Surrogate-model predictions

Crystal	Method	Remark	Interfacial work of separation [J/m^2]
gallium(010)/Ta-terminated ditantalum nitride (10−11)	estimated r²SCAN+rVV10	this method has passed no lab check, and failed one on pairs that react	3.8
film of cubic magnesium oxide (100) on cubic MgSe₂(100)	estimated r²SCAN+rVV10	-	0.4
film of hexagonal cobalt(0001) on hexagonal tungsten carbide (10-11)	estimated r²SCAN+rVV10	-	4.6
film of cubic rhodium(111) on cubic indium phosphide (110)	estimated r²SCAN+rVV10	this method failed a lab check: work of separation	3